These calculated values have been blurred a little, so none is exact

When a complex of a B_C substitution and a Ga_Si substitution in 4H-SiC is calculated with approximate HSE06, the binding energy of the neutral pair is 1.31 eV.

When Hf substituting for Al paired with an Al vacancy in wurtzite AlN is calculated with approximate HSE06 (remark: v_Al can rearrange into a lower defect), the defect-pair binding energy for Hf_Al(+1) + v_Al(-2) → Hf_Al–v_Al(-1) is 1.99 eV.

We ran approximate HSE06 on Sc at a site normally held by Hf immediately neighbouring Y at a site normally held by Hf in polar orthorhombic HfO2 (remark: the host may rearrange around Sc_Hf–Y_Hf(0)) and found that its charge-conserving binding energy for Sc_Hf(0) + Y_Hf(0) → Sc_Hf–Y_Hf(0) is 0.09 eV.

We ran approximate HSE06 on Na occupying one Cu site adjacent to a single Na atom replacing Cu in cuprite Cu2O and found that its E_B (neutral) is 0.07 eV.

When a nearest-neighbor pair of Li at a Ga site and As in place of one N atom in wurtzite GaN is calculated with approximate HSE06 (remark: As_N–Li_Ga can rearrange into a lower defect), the binding energy (positive if they attract) (between neutral defects) is 2.51 eV.

We ran approximate HSE06 on H at an interstitial site with a vacancy on the Se sublattice as its nearest neighbour in cubic ZnSe and found that its complex binding energy, v_Se(0) + H_i(+1) → v_Se–H_i(+1) is 2.56 eV.

When N on P's site next to O on P's site in zinc-blende InP is calculated with approximate HSE06, the complex binding energy, N_P(0) + O_P(0) + e⁻ → N_P–O_P(-1) is 0.2 eV.

When the C_O-F_O complex in corundum (Al2O3) is calculated with approximate HSE06, the binding energy (positive if they attract) (C_O(+1) + F_O(+1) → C_O–F_O(+2)) is -0.13 eV.

When the V_Ge-O_i pair in zinc-blende SiGe [F-43m] (an ordered alloy) is calculated with approximate HSE06 (remark: v_Ge–O_i can rearrange into a lower defect; v_Ge(0) can rearrange into a lower defect), the neutral-state association energy is 2.14 eV.

When substitutional F on the O sublattice next to N on the O site in rhombohedral LaAlO3 is calculated with approximate HSE06 (remark: the host may rearrange around F_O–N_O(+3); the host may rearrange around N_O(+2)), the association energy for F_O(+1) + N_O(+2) → F_O–N_O(+3) is 0.06 eV.

We ran approximate HSE06 on yttrium at a calcium site beside oxygen replacing a fluorine atom in fluorite CaF2 and found that its binding energy of the 0 complex is 0.76 eV.

When a single Nb atom replacing W directly beside the P-on-Se substitution in 2H-WSe2 is calculated with approximate HSE06, the binding energy (positive if they attract) (Nb_W(-1) + P_Se(-1) → Nb_W–P_Se(-2)) is -0.72 eV.